ML estimates

Calculations on GeZrO2S2 (Pmma) with ML-HSE06 hybrid DFT yield a density of 3.92 g/cm³.

Calculations on SrSeO2F2 (I4_1md) with ML-r²SCANh yield a density of 4.05 g/cm³.

With ML-r2SCAN meta-GGA, we obtain for Be5Si5SbAs7P2 (P1) a density of 3.89 g/cm³.

With ML-r2SCAN meta-GGA, we obtain for Al2InLa3 (P4/mmm) a density of 5.60 g/cm³.

With ML-r2SCAN meta-GGA, we obtain for SnAu6Mg (P4/mmm) a density of 15.0 g/cm³.

Calculations on InBi4Na5TeS9 (R3m) with ML-r²SCAN+rVV10 yield a density of 5.13 g/cm³.

Calculations on Sn2Ga2Sr2Ba (Immm) with ML-r2SCAN meta-GGA yield a density of 5.12 g/cm³.

With ML-r²SCAN+U, we obtain for CuBO3 (Pnma) a density of 4.11 g/cm³.